Machine-learning estimates, not calculations

compound; theory; remark; work of separation [J/m^2]
ZrSi(001) on top of LiGa(111); surrogate r2SCAN+rVV10; -; 1.5
Sc5Ge3(10-10) on top of ZnSnAs2(110); surrogate r2SCAN+rVV10; this method failed a lab check: work of separation; 2.2
Al(100) on top of Nb3B4(101); surrogate r2SCAN+rVV10; -; 3.7
Rh(111) bonded to ZrN(110); surrogate r2SCAN+rVV10; this method has passed no lab check, and failed one on pairs that react; 4.1
Sr2GeSe4(100) on top of BaF2(110); surrogate r2SCAN+rVV10; -; 0.7
TaNi3(010) on top of Ta4N5(100); surrogate r2SCAN+rVV10; -; 3.8
Cu2SnTe3(010) on top of TaO2(100); surrogate r2SCAN+rVV10; -; 0.3
HoMg(100) on top of Ti6Ge5(010); surrogate r2SCAN+rVV10; -; 2.7
Zr3Al3C5(0001) on top of RbBr(100); surrogate r2SCAN+rVV10; this method failed a lab check: work of separation; 0.4
ZrSi(010) on top of Co2Si(001); surrogate r2SCAN+rVV10; -; 3.6
Ccce AuSn4(010) on Pm-3m RbCaF3(100); surrogate r2SCAN+rVV10; this method failed a lab check: work of separation; 0.4
LaCu2(10-10) on top of YSi(001); surrogate r2SCAN+rVV10; -; 2.7
TbZn(100) on top of ThS2(001); surrogate r2SCAN+rVV10; this method failed a lab check: work of separation; 2.3
Pm-3m HfRu(100) on Cmcm LaRh(010); surrogate r2SCAN+rVV10; -; 2.9
LaSb(100) on top of Mo3Al2C(100); surrogate r2SCAN+rVV10; -; 2.3
Cmcm ZrSi(111) on P63/mmc V2AlC(10-10); surrogate r2SCAN+rVV10; -; 2
Re(10-10) on top of GeS(100); surrogate r2SCAN+rVV10; this method failed a lab check: work of separation; 2.3
IrO2(100) on top of TiIr3(110); surrogate r2SCAN+rVV10; -; 3.7
P4/mmm FePd(001) on Pnma YScO3(001); surrogate r2SCAN+rVV10; this method failed a lab check: work of separation; 2.2
Zr(0001) on top of NiGe(001); surrogate r2SCAN+rVV10; -; 4.2
PdCoO2(01-12) on top of CdGeAs2(100); surrogate r2SCAN+rVV10; this method failed a lab check: work of separation; 1.2
CaCd2Sb2(0001) on top of PbF2(111); surrogate r2SCAN+rVV10; -; 0.4
Al(100) on top of ScB2(0001); surrogate r2SCAN+rVV10; -; 3.9
Cu(111) on top of HgCdTe2(100) [zincblende (110)]; surrogate r2SCAN+rVV10; this method failed a lab check: work of separation; 1.3